Estimates, from a fitted model

ML-estimated refractive index
MgRuO3 2.7
BaCu<sub>2</sub>O<sub>8</sub>P<sub>2</sub> 1.7
ErIn3Pb2O8 (Pn-3m) 2.3
GeP<sub>2</sub>Sr 3.1
OSe<sub>3</sub>Tl<sub>3</sub> 3.4
NaScSn2O6 2.0
BaTa<sub>4</sub>O<sub>11</sub> (barium tantalum oxide) 2.2
SrLa<sub>2</sub>PtO<sub>5</sub> (strontium lanthanum platinum oxide) 2.3
Cs<sub>4</sub>LaNO<sub>6</sub> 1.7
Rb2Sr2Cu3O12 2.0
Rb2Mn2Se3O12 1.7
Al<sub>4</sub>As<sub>6</sub>O<sub>17</sub>Sn 1.8
KGaS2 2.0
INaO<sub>4</sub>S 1.7
Ni2Cu(PO4)2 (P-1) 1.8
HgS<sub>4</sub>Sb<sub>2</sub> 3.2